Estimated by a model fitted to DFT

ML-predicted HSE06 predicts that In in place of one Hf atom beside C substituting for Hf in monoclinic HfO2 in P21/c has a binding energy for C_Hf(-4) + In_Hf(-1) → C_Hf–In_Hf(-5) of -0.42 eV. ML-predicted HSE06 gives a complex of C at a N site and La at a Ga site in wurtzite GaN a binding energy (positive if they attract) (Fermi level at the valence band's top) of 1.63 eV. ML-estimated HSE06 predicts that substitutional arsenic on the gallium sublattice next to antimony in place of one gallium atom in β-Ga2O3 has a fixed-charge binding energy (q = 0) of 0.25 eV. estimated HSE06 gives C on N's site next to interstitial Mn in h-BN in P63/mmc a binding energy at E_F = the valence band's top of 1.54 eV.